Estimates from a network trained on simulations for real and hypothetical materials (not first-principles results).

Ta3Nb2 in I4/mmm, (107) surface; ML-PBEsol; surface energy σ 2.7 J/m^2